These calculated values have been blurred a little, so none is exact

approximate HSE06 run on HfO2 (Pca21), single Y atom replacing Hf directly beside Ta at a site normally held by Hf (remark: some electrons of Ta_Hf–Y_Hf(-3) may be the host's own; some electrons of Ta_Hf–Y_Hf(-4) may be the host's own) finished: -3/-4 level, VBM-referenced = 5.08 eV
approximate HSE06 run on 4H-SiC, nearest-neighbour configuration of the P-on-C substitution and a single Be atom replacing Si finished: position of the +1/0 level above the VBM = 0.6 eV
approximate HSE06 run on monoclinic ZrO2, Ge on Zr's site next to N on O's site finished: E(+4/+3) − E_VBM = 1.13 eV
approximate HSE06 run on zinc-blende GaAs, Cu_Ga substitution finished: position of the -1/-2 level above the VBM = 0.56 eV